- TaSi2 (10−11) (C40 type)/Ag (001) interface: ML-r2SCAN+rVV10 (remark: this method failed a lab check) work of separation (WoS) 2.3 J/m²
- CuAu(101) on ZnO(10−10) (wurtzite structure): ML-r2SCAN+rVV10 (remark: this method failed a lab check) work of separation (WoS) 1.4 J/m²
- W(110) on MoO2(010) (tugarinovite structure): ML-r2SCAN+rVV10 (remark: this method failed a lab check) work of separation (WoS) 3.2 J/m²
- Ga2O3 (100) (β-gallia structure)/NiAl (110) interface: ML-r2SCAN+rVV10 (remark: this method failed a lab check) work of separation (WoS) 0.9 J/m²
- Zr-terminated ZrB2 (0001) (aluminium diboride type)/Cu3Au (111) interface: ML-r2SCAN+rVV10 (remark: this method failed a lab check) work of separation (WoS) 4.0 J/m²
- SrF2 (110) (fluorite type)/Cu3Au (111) interface: ML-r2SCAN+rVV10 (remark: this method failed a lab check) work of separation (WoS) 0.5 J/m²
- Mo(110) on Ta3N5(110) (pseudobrookite structure): ML-r2SCAN+rVV10 (remark: this method failed a lab check) work of separation (WoS) 2.7 J/m²
- Sc(0001) on Si2N2O(010) (sinoite structure): ML-r2SCAN+rVV10 (remark: this method failed a lab check) work of separation (WoS) 3.4 J/m²